Machine-learning estimates, not calculations

* 4H-SiC, ruthenium incorporated on the silicon sublattice paired with boron incorporated on the silicon sublattice: ML-HSE06 (remark: shallow levels aren't counted) transition level above valence band (0/-1) 2.06 eV